Compound	Symmetry	System	Method	Result
nickel zinc silicide (Ni₃Zn₂Si)	#14	(102̄) facet	an ML model of the study of adsorption in HSE06 (starting from r2SCAN's structures)	energy of adsorption of CH₃ from the Heyd–Scuseria–Ernzerhof (HSE06) functional 0.58 eV
intermetallic Sr₃CuAg	#12	(113̄) facet	ML-RPBE	RPBE adsorption energy of H -0.48 eV
intermetallic Ba₁₀SrGaPd₄	#160	(0001) facet	an ML model of the study of adsorption in HSE06+D4 (starting from r2SCAN+rVV10's structures)	CO adsorption energy (HSE06+D4) -0.94 eV
Ir3Pt2P2	C2/m	(310) surface	an ML model of the study of adsorption in HSE06 (starting from r2SCAN+rVV10's structures)	ΔE_H* (HSE06) -0.71 eV